Estimates for ideal, clean interfaces

Calculations on Pm-3m Pd3Sn(110) on Fd-3m Mg2GeO4(110) with ML-predicted r2SCAN+rVV10 (remark: this method failed a lab check: work of separation) yield a work of separation of 1.88 J/m².

Calculations on a HoTl(100)/BAs(110) junction with ML-predicted r2SCAN+rVV10 (remark: this method failed a lab check: work of separation) yield a work of separation of 2.59 J/m².

Calculations on a Ti₃AlC(111)/V₃B₄(001) junction with ML-predicted r2SCAN+rVV10 yield a work of separation of 5.14 J/m².

Calculations on a BeTe(100)/SrTiO₃(110) junction with ML-predicted r2SCAN+rVV10 yield a work of separation of 1.43 J/m².

With ML-predicted r2SCAN+rVV10, we obtain for a NbO(100)/Au(111) junction a work of separation of 3.11 J/m².

With ML-predicted r2SCAN+rVV10, we obtain for an YPt₂(110)/Ru₂Si(001) junction a work of separation of 3.85 J/m².

With ML-predicted r2SCAN+rVV10, we obtain for a Co₂FeAl(111)/WC(101̄1) junction a work of separation of 4.66 J/m².

Calculations on P63/mmc Mg(0001) on P-3m1 SrZn2As2(10-11) with ML-predicted r2SCAN+rVV10 (remark: this method failed a lab check: work of separation) yield a work of separation of 0.69 J/m².

With ML-predicted r2SCAN+rVV10, we obtain for a Mg₂NF(001)/BaSnO₃(100) junction a work of separation of 3.15 J/m².

Calculations on a KHgF₃(110)/ZnSnO₃(112̄0) junction with ML-predicted r2SCAN+rVV10 yield a work of separation of 1.43 J/m².

With ML-predicted r2SCAN+rVV10, we obtain for P63/mmc Re(10-11) on R-3m BaGeF6(10-10) (remark: this method failed a lab check: work of separation) a work of separation of 0.58 J/m².

With ML-predicted r2SCAN+rVV10, we obtain for the CaMoO₄(001)–Ti(0001) interface (remark: this method failed a lab check: a work of adhesion's change between two substrates) a work of separation of 3.2 J/m².

Calculations on a VNi₃(001)/NbPd₃(101) junction with ML-predicted r2SCAN+rVV10 yield a work of separation of 4.65 J/m².

With ML-predicted r2SCAN+rVV10, we obtain for the α-cristobalite-type SiO₂(101)–CoAl(110) interface (remark: this method failed a lab check: a work of adhesion's change between two substrates) a work of separation of 0.33 J/m².

Calculations on the YAlO₃(001)–Ce(001) interface with ML-predicted r2SCAN+rVV10 (remark: this method failed a lab check: a work of adhesion's change between two substrates) yield a work of separation of 1.94 J/m².

With ML-predicted r2SCAN+rVV10, we obtain for a BeTe(111)B/Ge(111) junction a work of separation of 0.69 J/m².

With ML-predicted r2SCAN+rVV10, we obtain for a TaP(101)/Nb₅B₆(010) junction a work of separation of 3.95 J/m².

With ML-predicted r2SCAN+rVV10, we obtain for a FeB(110)/ThP(100) junction a work of separation of 2.07 J/m².

Calculations on a PrH₂(111)/TaS₃(101̄) junction with ML-predicted r2SCAN+rVV10 yield a work of separation of 1.21 J/m².

With ML-predicted r2SCAN+rVV10, we obtain for an Au(100)/K₂Pt(111) junction (remark: this method failed a lab check: work of separation) a work of separation of 1.07 J/m².

Calculations on P42/mnm MgF2(100) on Fm-3m PbSe(100) with ML-predicted r2SCAN+rVV10 yield a work of separation of 0.24 J/m².

With ML-predicted r2SCAN+rVV10, we obtain for Fd-3m HfW2(111) on Pm-3m TbMg(100) a work of separation of 3.71 J/m².

Calculations on a ThOS(001)/InSb(110) junction with ML-predicted r2SCAN+rVV10 yield a work of separation of 0.25 J/m².

Calculations on Cmcm YSi(111) on P63/mmc Mo2GaC(10-12) with ML-predicted r2SCAN+rVV10 yield a work of separation of 2.73 J/m².